Learned estimates of DFT results for materials that may not exist:

Calculations on the (31-2) surface of Zn2P2O7 (C2/m) (from the bulk band edges) with ML-hybrid DFT (HSE06) yield a valence band maximum below the vacuum level of 9.26 eV.
With ML-r²SCAN+rVV10, we obtain for an aluminum(111) coating on sodium tantalate (001) (orthorhombic perovskite structure) (remark: this method failed a lab check) an ideal work of separation of 1.08 J/m².
With ML-r²SCAN with HSE06 band edges, we obtain for NbO on GaN(0001) (remark: this method failed a lab check) a Schottky barrier Φ_n of 0.21 eV.
With ML-r²SCAN+rVV10 with HSE06 band edges, we obtain for a titanium nitride (001) coating on barium tungstate (001) (scheelite structure) a Schottky barrier Φ_n of 1.02 eV.
With ML-r²SCAN+rVV10, we obtain for an antimony(0001) coating on lanthanum aluminate (10−10) (rhombohedral perovskite structure) (remark: this method failed a lab check) an ideal work of separation of 0.34 J/m².
Calculations on the La₀.₅Y₀.₅LuO₃/strontium stannate interface, (001) orientation, at the in-plane lattice constant of SrTiO₃ with an ML model of a dielectric-dependent hybrid+SOC (remark: this method failed a lab check) yield a valence band lineup (La₀.₅Y₀.₅LuO₃ measured from SrSnO₃) of 1.36 eV.
Calculations on an amorphous SiO₂/HfO₂ gate stack with 3.6×10¹⁴ cations/cm² in its 50% Mg–50% Sn oxide dipole layer with ML-DFT (r2SCAN) (remark: a learned potential made the glass; this method failed a lab check; the HfO2 is largely crystalline) yield a V_th shift of -0.164 V.
With ML-hybrid DFT (HSE06), we obtain for the N(O) defect in BaO₃Zr (R-3c) (remark: further charges may be stable) a (0/-) acceptor level above the valence band of 1.92 eV.
With ML-r²SCAN+rVV10 with HSE06 band edges, we obtain for silica(100) (P4₁2₁2)/yttrium indium oxide (10-10) (P6₃cm) a valence band lineup (SiO₂ measured from YInO₃) of -1.02 eV.
Calculations on a-Ge₀.₀₈Sb₀.₀₈Te₀.₃₂S₀.₅₂ with ML-r²SCAN+rVV10 (remark: a learned potential made the glass) yield a mass density of 4.05 g/cm^3.
With ML-r²SCAN+rVV10, we obtain for amorphous Ta69Ti22Nb9 oxide (remark: a learned potential made the glass) a Young modulus of 94 GPa.
With ML-DFT (r2SCAN), we obtain for Al₆Fe₄MnNi₄Ti₃ (R-3m) a bulk modulus B of 156 GPa.
With ML-r²SCAN+U, we obtain for the (110) surface of CeBiBr6 (Fm-3m) (from the bulk band edges) a valence band maximum below the vacuum level of 6.41 eV.
With ML-r²SCAN+rVV10, we obtain for ClGaSe (P-42m) (at 300 K) an isotopically pure κ_ph of 4.2 W/(m K).
Calculations on the interface between a-Sn₀.₆Hf₀.₄O₁.₂₂N₀.₅₂ and 4H-SiC with ML-r²SCAN with hybrid band edges (remark: a learned potential made the glass; this method failed a lab check) yield a conduction-band offset ΔE_c (barrier for electrons) of -1.17 eV.
With ML-r²SCAN+rVV10, we obtain for In₂Mo₂Se₅Te₃Tl₂ (Cmcm) a bulk modulus B of 29.3 GPa.
With ML-DFT (r2SCAN), we obtain for post-perovskite CaO₃Pt an electronic part of the relative permittivity at the r²SCAN level of 6.44.
Calculations on amorphous Si80Mg13La7 oxide with ML-hybrid DFT (HSE06) (remark: a learned potential made the glass) yield a predicted bandgap energy with band tails included of 5.70 eV.
Calculations on Ag₂O₅SiZn₂ (C2) with ML-DFT (r2SCAN) yield a static ε_r of 9.8.
With ML-PBEsol+U, we obtain for BaMgSiPt2O7 (C222) an ion-clamped dielectric constant of 5.82.
Calculations on vanadium(110)/ML MoSSe (S side down) with ML-r²SCAN+rVV10 with HSE06 band edges (remark: this method failed a lab check) yield a Schottky barrier Φ_n of 0.77 eV.
Calculations on YbZr3 (Fm-3m) with ML-DFT-PBEsol yield a ΔH_f of 0.12 eV/atom.
Calculations on the (11-21) surface of Sr2Nb4Fe5O20 (P-3) with ML-r²SCAN+U yield a valence band maximum below the vacuum level of 6.46 eV.
With ML-DFT (r2SCAN), we obtain for Ho₂O₂Po (P-3m1) a static ε_r of 17.3.
With ML-DFT (r2SCAN), we obtain for Pt₂Ge/3C-SiC(100) a γ_int of 0.36 J/m².
Calculations on a-Sb₀.₁Se₀.₈₇S₀.₀₃ with ML-r²SCAN with HSE06's shift (remark: a learned potential made the glass; this method failed a lab check) yield a predicted Tauc gap of 1.32 eV.
Calculations on the Au₃Cr/a-HfSiO₄ interface with ML-DFT (r2SCAN) (remark: a learned potential made the glass; this method failed a lab check) yield a WF_eff of 4.70 eV.
Calculations on the Sn(Ga) defect in Ga₂O₃ (R-3c) with ML-r²SCAN with HSE06 band edges (remark: further charges may be stable) yield a (+/0) donor level above the valence band of 4.59 eV.
Calculations on hafnium trialuminide/SiGe(110) with ML-r²SCAN with HSE06 band edges (remark: this method failed a lab check) yield a Schottky barrier Φ_n of 0.57 eV.
Calculations on AgAl₁₇As₆Fr₆O₃₈ (Pnn2) (at 300 K) with ML-DFT (r2SCAN) yield an isotopically pure κ_ph of 1.57 W/(m K).
Calculations on Dy₂NiSi₆ (Cmce) with ML-DFT (r2SCAN) yield a bulk modulus B of 114 GPa.
With ML-DFT-PBEsol, we obtain for a (2 1 0) slab of C₃Hf₃NZr (Pm-3m) a surface energy per unit area of 2.66 J/m².